## AgAsF7(010) slab (space group No. 62), from the bulk band edges
ML-HSE results
ionization potential: 10.54 eV

## InPO4(010) slab (space group No. 13), from the bulk band edges
ML-r²SCAN results
ionization potential: 8.61 eV

## Sc2Ge2O7(30-2) slab (space group No. 14), from the bulk band edges
ML-HSE results
ionization potential: 8.74 eV

## Sc2PbO6(100) slab (space group No. 46), from the bulk band edges
ML-r²SCAN results
ionization potential: 6.38 eV

## Sr2TiO4 (space group Pnma), (101) surface, from the bulk band edges
ML-HSE results
ionization potential: 5.56 eV

## MnCe2O6(001) slab (space group No. 14), from the bulk band edges
ML-r2SCAN+U results
ionization potential: 6.64 eV

## CaMoP2O8(11-1) slab (space group No. 12), from the bulk band edges
ML-r²SCAN results
ionization potential: 6.89 eV

## TiO2(110) slab (space group No. 136), from the bulk band edges
ML-r²SCAN results
ionization potential: 7.54 eV

## InGa2N3 (space group Cmc21), (310) surface, from the bulk band edges
ML-HSE results
ionization potential: 6.16 eV

## C10H15Cl (space group P-1), (100) surface, from the bulk band edges
ML-r2SCAN+rVV10 results
ionization potential: 5.46 eV

## C16H16O6(011) slab (space group No. 2), from the bulk band edges
ML-HSE results
ionization potential: 6.15 eV

## BiPS4(101) slab (space group No. 73), from the bulk band edges
ML-r2SCAN+rVV10 results
ionization potential: 6.28 eV

## TiFeO3F(110) slab (space group No. 9), from the bulk band edges
ML-HSE results
ionization potential: 8.42 eV

## InNaSe2(10-1) slab (space group No. 3), from the bulk band edges
ML-HSE results
ionization potential: 6.02 eV

## DyAl3O6(130) slab (space group No. 36), from the bulk band edges
ML-r²SCAN results
remark: 4f levels left out
ionization potential: 7.08 eV

## AlZnLi4As3(010) slab (space group No. 8), from the bulk band edges
ML-HSE results
ionization potential: 4.42 eV

## NpCoK2O6(100) slab (space group No. 139), from the bulk band edges
ML-r2SCAN+U results
ionization potential: 5.08 eV

## MnK2P2S6(011) slab (space group No. 14), from the bulk band edges
ML-r2SCAN+rVV10 results
ionization potential: 4.90 eV

## TbKP4O12(010) slab (space group No. 4), from the bulk band edges
ML-r²SCAN results
remark: 4f levels left out
ionization potential: 8.62 eV

## C14H15N3OS (space group P-1), (-111) surface, from the bulk band edges
ML-r²SCAN results
ionization potential: 5.35 eV

## NiPr2BaO5(011) slab (space group No. 71), from the bulk band edges
ML-r2SCAN+U results
remark: 4f levels left out
ionization potential: 3.04 eV

## Cd2CaSb2(10-10) slab (space group No. 164), from the bulk band edges
ML-HSE results
ionization potential: 3.55 eV

## CrScMnO4(110) slab (space group No. 74), from the bulk band edges
ML-r2SCAN+U results
ionization potential: 4.58 eV

## Re6Ba2S11(10-11) slab (space group No. 167), from the bulk band edges
ML-HSE results
ionization potential: 4.45 eV